Q: What does ML-HSE06 + SOC give for the junction between Zn₀.₆₂₅Mg₀.₃₇₅Se₀.₇₅Te₀.₂₅ and Al₀.₆₈₇₅Ga₀.₃₁₂₅As₀.₄₃₇₅Sb₀.₅₆₂₅ (substrate: InP(001)) (remark: this method failed a lab check)?
A: The conduction band step from Zn₀.₆₂₅Mg₀.₃₇₅Se₀.₇₅Te₀.₂₅ to Al₀.₆₈₇₅Ga₀.₃₁₂₅As₀.₄₃₇₅Sb₀.₅₆₂₅ is 0.39 eV.

Q: What does ML-HSE06 + SOC give for In0.125Al0.875As/In0.0625Al0.75Ga0.1875As0.5P0.5 on GaSb(001) (remark: this method failed a lab check)?
A: The conduction band step from In₀.₁₂₅Al₀.₈₇₅As to In₀.₀₆₂₅Al₀.₇₅Ga₀.₁₈₇₅As₀.₅P₀.₅ is -0.18 eV.

Q: What does ML-HSE06 + SOC give for AlAs0.125Sb0.875/GaAs0.125Sb0.875 on In0.25Ga0.75Sb(001) (remark: this method failed a lab check)?
A: The conduction band step from AlAs₀.₁₂₅Sb₀.₈₇₅ to GaAs₀.₁₂₅Sb₀.₈₇₅ is -0.65 eV.

Task: estimate the ML-HSE06 + SOC result for the junction between Ge₁₋ₓSnₓ (x = 0.125) and ZnₓCd₁₋ₓSe (x = 0.8125) (substrate: AlP(001)) (remark: this method failed a lab check).
Answer: conduction band step from Ge₀.₈₇₅Sn₀.₁₂₅ to Zn₀.₈₁₂₅Cd₀.₁₈₇₅Se 0.17 eV

Q: What does ML-HSE06 + SOC give for GaSb/Cd0.6875Mg0.3125Se0.8125Te0.1875 on InP(001) (remark: this method failed a lab check)?
A: The conduction band step from GaSb to Cd₀.₆₈₇₅Mg₀.₃₁₂₅Se₀.₈₁₂₅Te₀.₁₈₇₅ is -0.57 eV.

Task: estimate the ML-HSE06 + SOC result for the junction between AlₓGa₁₋ₓAs (x = 0.25) and MgS (substrate: CdS₀.₇₅Te₀.₂₅(001)) (remark: this method failed a lab check).
Answer: conduction band step from Al₀.₂₅Ga₀.₇₅As to MgS 0.69 eV

Task: estimate the ML-HSE06 + SOC result for the junction between Si and AlₓGa₁₋ₓAs (x = 0.4375) (substrate: GaAs(001)) (remark: this method failed a lab check).
Answer: conduction band step from Si to Al₀.₄₃₇₅Ga₀.₅₆₂₅As 0.89 eV

Task: estimate the ML-HSE06 + SOC result for the junction between HgₓMg₁₋ₓTe (x = 0.6875) and MgS₁₋ₓTeₓ (x = 0.875) (substrate: CdSe₀.₅Te₀.₅(001)) (remark: this method failed a lab check).
Answer: conduction band step from Hg₀.₆₈₇₅Mg₀.₃₁₂₅Te to MgS₀.₁₂₅Te₀.₈₇₅ 1.41 eV

Task: estimate the ML-HSE06 + SOC result for the junction between AlₓGa₁₋ₓAs (x = 0.25) and InₓAl₁₋ₓP (x = 0.375) (substrate: GaAs₀.₈₇₅Sb₀.₁₂₅(001)) (remark: this method failed a lab check).
Answer: conduction band step from Al₀.₂₅Ga₀.₇₅As to In₀.₃₇₅Al₀.₆₂₅P -0.10 eV

Q: What does ML-HSE06 + SOC give for In0.5625Al0.4375As0.0625P0.9375/Si0.125Ge0.875 on AlP(001) (remark: this method failed a lab check)?
A: The conduction band step from In₀.₅₆₂₅Al₀.₄₃₇₅As₀.₀₆₂₅P₀.₉₃₇₅ to Si₀.₁₂₅Ge₀.₈₇₅ is 0.09 eV.

Task: estimate the ML-HSE06 + SOC result for CdS0.625Se0.375/In0.375Al0.625P on InP(001) (remark: this method failed a lab check).
Answer: conduction band step from CdS₀.₆₂₅Se₀.₃₇₅ to In₀.₃₇₅Al₀.₆₂₅P 0.62 eV

Q: What does ML-HSE06 + SOC give for the junction between Si₁₋ₓGeₓ (x = 0.53125) and Si₁₋ₓSnₓ (x = 0.0625) (substrate: Si₀.₅Ge₀.₅(001)) (remark: this method failed a lab check)?
A: The conduction band step from Si₀.₄₆₈₇₅Ge₀.₅₃₁₂₅ to Si₀.₉₃₇₅Sn₀.₀₆₂₅ is -0.33 eV.

Task: estimate the ML-HSE06 + SOC result for the junction between GaAs₁₋ₓPₓ (x = 0.4375) and Al₀.₁₈₇₅Ga₀.₈₁₂₅As₀.₇₅P₀.₂₅ (substrate: InAs₀.₅P₀.₅(001)) (remark: this method failed a lab check).
Answer: conduction band step from GaAs₀.₅₆₂₅P₀.₄₃₇₅ to Al₀.₁₈₇₅Ga₀.₈₁₂₅As₀.₇₅P₀.₂₅ 0.09 eV

Task: estimate the ML-HSE06 + SOC result for the junction between CdₓMg₁₋ₓS (x = 0.75) and In₀.₁₂₅Ga₀.₈₇₅As₀.₈₁₂₅Sb₀.₁₈₇₅ (substrate: GaAs(001)) (remark: this method failed a lab check).
Answer: conduction band step from Cd₀.₇₅Mg₀.₂₅S to In₀.₁₂₅Ga₀.₈₇₅As₀.₈₁₂₅Sb₀.₁₈₇₅ 0.21 eV

Task: estimate the ML-HSE06 + SOC result for AlAs0.9375Sb0.0625/ZnSe0.9375Te0.0625 on Ge(110) (remark: this method failed a lab check).
Answer: conduction band step from AlAs₀.₉₃₇₅Sb₀.₀₆₂₅ to ZnSe₀.₉₃₇₅Te₀.₀₆₂₅ -0.11 eV

Task: estimate the ML-HSE06 + SOC result for the junction between GaAs and MgSe (substrate: GaAs(110)) (remark: this method failed a lab check).
Answer: conduction band step from GaAs to MgSe 0.38 eV

Task: estimate the ML-HSE06 + SOC result for the junction between In₀.₁₂₅Ga₀.₈₇₅As₀.₈₁₂₅P₀.₁₈₇₅ and HgₓZn₁₋ₓSe (x = 0.375) (substrate: MgS₀.₃₁₂₅Se₀.₆₈₇₅(001)) (remark: this method failed a lab check).
Answer: conduction band step from In₀.₁₂₅Ga₀.₈₇₅As₀.₈₁₂₅P₀.₁₈₇₅ to Hg₀.₃₇₅Zn₀.₆₂₅Se -0.41 eV

Q: What does ML-HSE06 + SOC give for the junction between GaAs₁₋ₓPₓ (x = 0.875) and AlₓGa₁₋ₓAs (x = 0.5) (substrate: InP(001)) (remark: this method failed a lab check)?
A: The conduction band step from GaAs₀.₁₂₅P₀.₈₇₅ to Al₀.₅Ga₀.₅As is 0.33 eV.

Q: What does ML-HSE06 + SOC give for the junction between InₓGa₁₋ₓP (x = 0.5) and ZnₓCd₁₋ₓS (x = 0.3125) (substrate: GaAs(110)) (remark: this method failed a lab check)?
A: The conduction band step from In₀.₅Ga₀.₅P to Zn₀.₃₁₂₅Cd₀.₆₈₇₅S is -0.50 eV.

Task: estimate the ML-HSE06 + SOC result for the junction between InₓGa₁₋ₓAs (x = 0.375) and In₀.₉₃₇₅Al₀.₀₆₂₅As₀.₅P₀.₅ (substrate: ZnSe(001)) (remark: this method failed a lab check).
Answer: conduction band step from In₀.₃₇₅Ga₀.₆₂₅As to In₀.₉₃₇₅Al₀.₀₆₂₅As₀.₅P₀.₅ 0.05 eV

Q: What does ML-HSE06 + SOC give for the junction between ZnSe₁₋ₓTeₓ (x = 0.0625) and InₓAl₁₋ₓAs (x = 0.125) (substrate: GaP(001)) (remark: this method failed a lab check)?
A: The conduction band step from ZnSe₀.₉₃₇₅Te₀.₀₆₂₅ to In₀.₁₂₅Al₀.₈₇₅As is -0.25 eV.

Q: What does ML-HSE06 + SOC give for InP0.8125Sb0.1875/AlAs on InP(110) (remark: this method failed a lab check)?
A: The conduction band step from InP₀.₈₁₂₅Sb₀.₁₈₇₅ to AlAs is 0.47 eV.

Task: estimate the ML-HSE06 + SOC result for the junction between ZnS₁₋ₓTeₓ (x = 0.5) and MgS₁₋ₓSeₓ (x = 0.9375) (substrate: InP(110)) (remark: this method failed a lab check).
Answer: conduction band step from ZnS₀.₅Te₀.₅ to MgS₀.₀₆₂₅Se₀.₉₃₇₅ 0.28 eV

Task: estimate the ML-HSE06 + SOC result for the junction between GaAs₁₋ₓSbₓ (x = 0.875) and InₓGa₁₋ₓP (x = 0.9375) (substrate: InP(001)) (remark: this method failed a lab check).
Answer: conduction band step from GaAs₀.₁₂₅Sb₀.₈₇₅ to In₀.₉₃₇₅Ga₀.₀₆₂₅P -0.45 eV

Q: What does ML-HSE06 + SOC give for the junction between InAs and InSb (substrate: Al₀.₆₈₇₅Ga₀.₃₁₂₅Sb(001)) (remark: this method failed a lab check)?
A: The conduction band step from InAs to InSb is 0.76 eV.

Q: What does ML-HSE06 + SOC give for In0.875Ga0.125As/In0.75Al0.25As on GaAs(110) (remark: this method failed a lab check)?
A: The conduction band step from In₀.₈₇₅Ga₀.₁₂₅As to In₀.₇₅Al₀.₂₅As is 0.30 eV.

Q: What does ML-HSE06 + SOC give for In0.375Ga0.625P/Al0.5Ga0.5As on GaAs(001) (remark: this method failed a lab check)?
A: The conduction band step from In₀.₃₇₅Ga₀.₆₂₅P to Al₀.₅Ga₀.₅As is 0.16 eV.

Task: estimate the ML-HSE06 + SOC result for the junction between CdSe₁₋ₓTeₓ (x = 0.75) and HgₓMg₁₋ₓTe (x = 0.5625) (substrate: CdTe(001)) (remark: this method failed a lab check).
Answer: conduction band step from CdSe₀.₂₅Te₀.₇₅ to Hg₀.₅₆₂₅Mg₀.₄₃₇₅Te -0.05 eV

Task: estimate the ML-HSE06 + SOC result for the junction between Cd₀.₈₇₅Mg₀.₁₂₅Se₀.₂₅Te₀.₇₅ and InSb (substrate: CdSe₀.₃₇₅Te₀.₆₂₅(110)) (remark: this method failed a lab check).
Answer: conduction band step from Cd₀.₈₇₅Mg₀.₁₂₅Se₀.₂₅Te₀.₇₅ to InSb -0.18 eV

Task: estimate the ML-HSE06 + SOC result for the junction between Al₀.₈₇₅Ga₀.₁₂₅As₀.₅₆₂₅P₀.₄₃₇₅ and GaP (substrate: GaAs(110)) (remark: this method failed a lab check).
Answer: conduction band step from Al₀.₈₇₅Ga₀.₁₂₅As₀.₅₆₂₅P₀.₄₃₇₅ to GaP 0.08 eV

Q: What does ML-HSE06 + SOC give for the junction between InₓGa₁₋ₓAs (x = 0.25) and InₓAl₁₋ₓP (x = 0.5) (substrate: Si₀.₇₅Ge₀.₂₅(001)) (remark: this method failed a lab check)?
A: The conduction band step from In₀.₂₅Ga₀.₇₅As to In₀.₅Al₀.₅P is 0.20 eV.

Task: estimate the ML-HSE06 + SOC result for In0.25Ga0.75As0.6875Sb0.3125/In0.5625Al0.4375As on InP(001) (remark: this method failed a lab check).
Answer: conduction band step from In₀.₂₅Ga₀.₇₅As₀.₆₈₇₅Sb₀.₃₁₂₅ to In₀.₅₆₂₅Al₀.₄₃₇₅As 0.22 eV